Surrogate-model predictions

orthorhombic AuSn4(010)/cubic LiI(100) junction by estimated r2SCAN+rVV10 (remark: this method failed a lab check: work of separation) → separation work 0.27 J m-2